Estimates only: a machine-learned model predicted what each named method would give, and no value below is a calculation or measurement. Some random noise has been added.

ML-predicted hybrid DFT (HSE06) puts the pairing energy for neutral pair from neutral constituents (positive means attraction) for the (V_Ga–Zn_In) defect complex in CuAu-type In0.5Ga0.5As (an ordered alloy) at 0.09 eV.
Density functional theory with ML-predicted hybrid DFT (HSE06) puts the binding energy Eb (positive if bound) for neutral defects for Bi on N's site next to Ge on Si's site in Si2N2O (Cmc21) at 1.6 eV.
Going by ML-predicted DFT (r2SCAN), the relaxed work of separation for the CuAu (101)/tugarinovite-structured molybdenum dioxide (-101) stack with S at an areal density of 9.2 nm^-2 between the layers (remark: not checked against measurements) should be 0.1 J m-2.
In the ML-predicted r2SCAN+rVV10 description of copper (001) bonded to rutile-structured magnesium fluoride (110) with O at a dose of 7.6e14 cm^-2 in between (remark: this method failed a lab check: a work of adhesion's change between two substrates), the work of adhesion (energy per area to part the interface into relaxed surfaces, leaving the impurity where the energy is lower) is 0.76 J m-2.
For a system consisting of the chromium (110)/FeB-structured titanium monoboride (101) interface with 11.5 S atoms per square nanometre (remark: this method has passed no lab check, and failed one on pairs that react), the ML-predicted r2SCAN+rVV10 relaxed work of separation (impurity left on the energetically preferred surface) is 1.4 J m-2.
Question: For W at an interstitial site attached to a cluster of four Sb substituted next to a vacancy in diamond-cubic Ge, what is the sequential binding energy (energy with which the preformed neutral cluster holds one further neutral interstitial) in ML-predicted hybrid DFT (HSE06)? Answer: 1.5 eV.
Entry for a single Pt interstitial attached to the In2V cluster in α-Ge: ML-predicted hybrid DFT (HSE06) interstitial detachment energy (cost of moving the added interstitial far from the cluster, all species neutral) = 3.27 eV.
We consider the Sn_Si-Co_i associate in zinc-blende SiGe (ordered alloy), for which the ML-predicted hybrid DFT (HSE06) binding energy of the complex (neutral defects, isolated defects minus complex) is 0.2 eV.
